(100)-oriented MgRh2Zn surface (Fm-3m)
functional: ML-DFT-r2SCAN
E_vac − EF: 4.0 eV

Ti2Ta2Au (R-3m), (01-12) surface
functional: ML-DFT-r2SCAN
E_vac − EF: 3.8 eV